Surrogate-model predictions

{"formula": "polar orthorhombic HfO2", "case": "Y on Hf's site next to interstitial Co", "xc": "ML-predicted HSE06", "remark": "shallow levels aren't counted", "location of ε(+1/0) above the valence band edge [eV]": 3}
{"formula": "Hf0.5Zr0.5O2 in hafnia's polar orthorhombic form, with Hf and Zr in alternate (001) planes", "case": "complex of a single Zr vacancy and P substituting for Zr at nearest-neighbour separation", "xc": "ML-predicted HSE06", "binding energy (attraction positive) for P_Zr(-3) + v_Zr(-4) → P_Zr–v_Zr(-7) [eV]": -0.89}
{"formula": "silicon", "case": "first-neighbour pair formed by Nb on the Si sublattice and substitutional In on the Si site", "xc": "ML-predicted HSE06", "binding energy at E_F = mid-gap [eV]": 0.84}
{"formula": "alpha-Al2O3", "case": "C_Al substitution next to substitutional S on the O sublattice", "xc": "ML-estimated HSE06", "pair binding energy for a Fermi level at mid-gap [eV]": 2.11}
{"formula": "β-Ga2O3", "case": "Li_i defect and a single Si atom replacing Ga side by side", "xc": "ML-HSE06", "binding energy (positive if they attract) (Si_Ga(+1) + Li_i(+1) → Si_Ga–Li_i(+2)) [eV]": -0.36}
{"formula": "bixbyite Y2O3", "case": "Fe on Y's site next to P on O's site", "xc": "ML-HSE06", "complex binding energy with E_F at the conduction band's bottom [eV]": 0.41}
{"formula": "SiC", "case": "interstitially diffusing Ru [0], 3C", "xc": "ML-r2SCAN", "migration barrier [eV]": 2.27}
{"formula": "wurtzite AlN", "case": "N_i interstitial beside Se substituting for N", "xc": "ML-HSE06", "remark": "shallow levels aren't counted", "ε(+2/0) − E_V [eV]": 1.75}
{"formula": "diamond", "case": "Ca_C bound to a nearest-neighbour C vacancy [+2]", "xc": "estimated r2SCAN", "hopping barrier for long-range diffusion [eV]": 7.03}